# A fitted model's guesses for real and hypothetical materials (not calculations)

Q: What does ML-r²SCAN+U and HSE06 give for Tl5NpO6 [C2/m]?
A: The high-frequency dielectric constant ε_∞ is 6.04.